{"formula": "Pm-3m ScPd3(110) on P-31m BaSb2O6(10-12)", "xc": "ML-r2SCAN+rVV10", "remark": "this method failed a lab check", "interface separation energy [J/m^2]": 2.4}
{"formula": "Si3N4(10-10) [P31c] covered by SrNiF6(10-10) [R-3m]", "xc": "ML-r2SCAN+rVV10", "remark": "this method failed a lab check", "interface separation energy [J/m^2]": 2.1}
{"formula": "Fm-3m LaS(100) on P63/mmc AuSn(0001)", "xc": "ML-r2SCAN+rVV10", "remark": "this method failed a lab check", "interface separation energy [J/m^2]": 1.8}
{"formula": "R-3m Sb(01-15) on R-3c Al2O3(0001)", "xc": "ML-r2SCAN+rVV10", "remark": "this method failed a lab check", "interface separation energy [J/m^2]": 0.5}
{"formula": "CdS(110) [F-43m] covered by Ca2V2O7(001) [P-1]", "xc": "ML-r2SCAN+rVV10", "remark": "this method failed a lab check", "interface separation energy [J/m^2]": 0.5}
{"formula": "BaB2Se6(001) [Cmce] covered by Y2BiO2(103) [I4/mmm]", "xc": "ML-r2SCAN+rVV10", "remark": "this method failed a lab check", "interface separation energy [J/m^2]": 0.6}
{"formula": "AlF3(01-12) [R-3c] covered by Pa(101) [I4/mmm]", "xc": "ML-r2SCAN+rVV10", "remark": "this method failed a lab check", "interface separation energy [J/m^2]": 0.9}
{"formula": "SiSe2(110) [Ibam] covered by TaIr3(110) [Pm-3m]", "xc": "ML-r2SCAN+rVV10", "remark": "this method failed a lab check", "interface separation energy [J/m^2]": 1.8}
{"formula": "Fm-3m PbS(111) on Fm-3m Mg2Si(111)", "xc": "ML-r2SCAN+rVV10", "remark": "this method failed a lab check", "interface separation energy [J/m^2]": 0.8}
{"formula": "P6/mmm SrAg5(10-10) on I4/mmm Ba2SnO4(001)", "xc": "ML-r2SCAN+rVV10", "remark": "this method failed a lab check", "interface separation energy [J/m^2]": 0.8}
{"formula": "V3S(110) [I-42m] covered by ScAl3(111) [Pm-3m]", "xc": "ML-r2SCAN+rVV10", "remark": "this method failed a lab check", "interface separation energy [J/m^2]": 2.6}
{"formula": "La4Ti3O12(0001) [R-3] covered by La2O3(0001) [P-3m1]", "xc": "ML-r2SCAN+rVV10", "remark": "this method failed a lab check", "interface separation energy [J/m^2]": 1.4}